Surrogate-model predictions

Q: What does ML-predicted HSE06 give for carbon incorporated on the zirconium sublattice next to phosphorus incorporated on the oxygen sublattice in monoclinic zirconium(IV) oxide (remark: shallow levels aren't counted)?
A: The transition level (+3/-1) above E_v is 2.88 eV.

Q: What does ML-predicted HSE06 give for carbon incorporated on the nitrogen sublattice next to indium incorporated on the aluminum sublattice in aluminium nitride (remark: shallow levels aren't counted)?
A: The transition level (+4/+3) above E_v is 0.32 eV.